ML-DFT (r2SCAN) predicts that AlBa3Ga2Sc2Zr (P-3) has a product of resistivity and electron mean free path along the most favourable axis of 32.6 ×10⁻¹⁶ Ω m².
ML-DFT (r2SCAN) predicts that CSnTaZr2 (P4/mmm) has a product of resistivity and electron mean free path along the most favourable axis of 14.1 ×10⁻¹⁶ Ω m².
ML-DFT (r2SCAN) predicts that HfNi2Pd (Cmcm) has a product of resistivity and electron mean free path along the most favourable axis of 26.9 ×10⁻¹⁶ Ω m².
ML-DFT (r2SCAN) predicts that AlDyPt4 (C2/m) has a product of resistivity and electron mean free path along the most favourable axis of 14.0 ×10⁻¹⁶ Ω m².
ML-DFT (r2SCAN) gives InLa4Pt4 (I4/m) a product of resistivity and electron mean free path along the most favourable axis of 18.3 ×10⁻¹⁶ Ω m².
ML-DFT (r2SCAN) predicts that La3Hf4Nb5N5 (P21/c) has a product of resistivity and electron mean free path along the most favourable axis of 17.8 ×10⁻¹⁶ Ω m².
ML-DFT (r2SCAN) gives Ga5In2La4Rh6 (R-3m) a product of resistivity and electron mean free path along the most favourable axis of 18.0 ×10⁻¹⁶ Ω m².
ML-DFT (r2SCAN) predicts that LaY2In2 (P4/mbm) has a product of resistivity and electron mean free path along the most favourable axis of 14.6 ×10⁻¹⁶ Ω m².
ML-DFT (r2SCAN) predicts that Sc4MnIn3 (P4/mmm) has a product of resistivity and electron mean free path along the most favourable axis of 13.7 ×10⁻¹⁶ Ω m².
ML-DFT (r2SCAN) gives Cu8Nb4Sc (P63/mmc) a product of resistivity and electron mean free path along the most favourable axis of 13.0 ×10⁻¹⁶ Ω m².
ML-r²SCAN+rVV10 gives Ce2KS6 (Amm2) a product of resistivity and electron mean free path along the most favourable axis of 78 ×10⁻¹⁶ Ω m².
ML-DFT (r2SCAN) gives O6ReTl2 (P42/mnm) a product of resistivity and electron mean free path along the most favourable axis of 30.8 ×10⁻¹⁶ Ω m².
ML-DFT (r2SCAN) gives ordered Zr0.75Ti0.25Fe2Si2 (R-3m) a product of resistivity and electron mean free path along the most favourable axis of 43.8 ×10⁻¹⁶ Ω m².
ML-DFT (r2SCAN) predicts that CCoMn2Sb (P4/mmm) has a product of resistivity and electron mean free path along the most favourable axis of 18.8 ×10⁻¹⁶ Ω m².
ML-DFT (r2SCAN) gives AuCo2 (Immm) a product of resistivity and electron mean free path along the most favourable axis of 7.8 ×10⁻¹⁶ Ω m².
ML-DFT (r2SCAN) predicts that Cu6Ge6O17 (C2/m) has a product of resistivity and electron mean free path along the most favourable axis of 92 ×10⁻¹⁶ Ω m².